Estimates for ideal, clean interfaces

orthorhombic W₂C(101) on top of trigonal NiTe₂(0001) by estimated r²SCAN+rVV10 -> ideal work of separation 2.51 J m⁻²
hexagonal TaSi₂(101̄0) on top of cubic Ag₂O(110) by estimated r²SCAN+rVV10 (remark: this method failed a lab check: work of separation) -> ideal work of separation 3.39 J m⁻²
Pm-3n V3Si(110) on I4/mmm WSi2(101) by estimated r²SCAN+rVV10 -> ideal work of separation 4.84 J m⁻²
trigonal TiTe₂(0001) on top of β-BaCu₄S₃(010) by estimated r²SCAN+rVV10 (remark: this method failed a lab check: work of separation) -> ideal work of separation 0.49 J m⁻²
MoSi₂(001)–Mg(0001) interface by estimated r²SCAN+rVV10 (remark: this method has passed no lab check, and failed one on pairs that react) -> ideal work of separation 2 J m⁻²
W-terminated WC(0001)–CuPd(110) interface by estimated r²SCAN+rVV10 (remark: this method has passed no lab check, and failed one on pairs that react) -> ideal work of separation 4.57 J m⁻²
L12 VRh₃(110) on top of trigonal BaSb₂O₆(101̄1) by estimated r²SCAN+rVV10 (remark: this method failed a lab check: work of separation) -> ideal work of separation 2.69 J m⁻²
hexagonal Mg(101̄0) on top of cubic YIr₂(111) by estimated r²SCAN+rVV10 -> ideal work of separation 2.87 J m⁻²
C2/m Ni3Sn4(100) on I41/a CaWO4(101) by estimated r²SCAN+rVV10 (remark: this method failed a lab check: work of separation) -> ideal work of separation 0.96 J m⁻²
R-3m Bi4Se3(0001) on P4/mmm MnIr(112) by estimated r²SCAN+rVV10 -> ideal work of separation 1.9 J m⁻²
P4/mmm BaNb4O6(001) on I4/mmm Ca4As2O(001) by estimated r²SCAN+rVV10 (remark: this method failed a lab check: work of separation) -> ideal work of separation 0.93 J m⁻²
cubic ZnSe(111)A on top of rhombohedral TlBiS₂(0001) by estimated r²SCAN+rVV10 -> ideal work of separation 0.31 J m⁻²